{"compound": "amorphous SiO2/HfO2 with an oxide layer of Th, at 3.6×10¹⁴ cations/cm²", "method": "ML-DFT (r2SCAN)", "remark": "a learned potential made the glass; this method failed a lab check; the HfO2 is largely crystalline", "threshold-voltage change (ΔV_TH) [V]": -0.413}
{"compound": "Nb₆CuTe", "space_group": "C2, #5", "method": "ML-DFT (r2SCAN)", "E_f [eV atom⁻¹]": -0.05}
{"compound": "melt-quenched amorphous Si₀.₄₄Al₀.₄₃Ge₀.₁₃O₁.₇₈₅", "method": "ML-r2SCAN+rVV10", "remark": "a learned potential made the glass", "gravimetric density [g/cc]": 2.77}
{"compound": "amorphous Mg₀.₈Al₀.₂O₁.₁/GaN", "method": "ML-r2SCAN with hybrid band edges", "remark": "a learned potential made the glass; this method failed a lab check", "conduction-band offset ΔE_c (barrier for electrons) [eV]": 1.25}
{"compound": "NaYO₂", "space_group": "R3̄m, #166", "system": "zirconium substituting for yttrium (Zr_{Y}), defect formation energy minimized over growth conditions", "method": "ML-r2SCAN with HSE06 band edges", "remark": "further charges may be stable", "ΔH_f (E_F = E_VBM + E_g/2) [eV]": -1.09}
{"compound": "cubic CdF₂(110) grown on monoclinic PbTi₃O₇(001)", "method": "ML-r2SCAN+rVV10 with HSE06 band edges", "valence band offset E_v(film) − E_v(substrate) [eV]": -3.05}
{"compound": "Ba₂Ge", "space_group": "P4/nmm, #129", "method": "ML-DFT (r2SCAN)", "E_f [eV atom⁻¹]": -0.56}
{"compound": "Hf₂P₄S₁₁F₆", "space_group": "P2₁/m, #11", "system": "(0 0 1) face", "method": "ML-r2SCAN+rVV10", "ionization potential (IP) [eV]": 6.83}
{"compound": "Sr2Rh4Ti3", "space_group": "Cmce", "system": "(110) surface", "method": "ML-r2SCAN+rVV10", "work function [eV]": 3.01}
{"compound": "RaMgSn", "space_group": "Pmm2, #25", "method": "ML-hybrid DFT (HSE06)", "estimated band gap [eV]": 0.00}
{"compound": "orthorhombic MoO₃(100)/Ruddlesden-Popper Ca₃Ti₂O₇(100), coincidence cell 2", "method": "ML-r2SCAN+rVV10", "remark": "this method failed a lab check", "W_sep [J/m2]": 0.50}
{"compound": "largely disordered LaRu electrode on amorphous HfO₂, with 7 O/nm² at the interface", "method": "ML-DFT (r2SCAN)", "remark": "a learned potential made the glass", "unrelaxed W_ad [J/m2]": 3.34}